Surrogate-model predictions

cubic Y2O3 (Ia-3), As on O's site next to interstitial Cu | ML-DFT-HSE06 (remark: shallow levels aren't counted) | E$_{CBM}$ - E(+/0) 3.11 eV
beta-Ga2O3 (C2/m), Li on Ga's site next to a vacancy of Ga | ML-estimated DFT-HSE06 (remark: shallow levels aren't counted) | E$_{CBM}$ - E(3-/4-) 1.55 eV
3C-SiC (F-43m), phosphorus-zinc pair ($\mathrm{P_{Si}}$–$\mathrm{Zn_{C}}$) | estimated DFT-HSE06 (remark: shallow levels aren't counted) | E$_{CBM}$ - E(0/-) 1.08 eV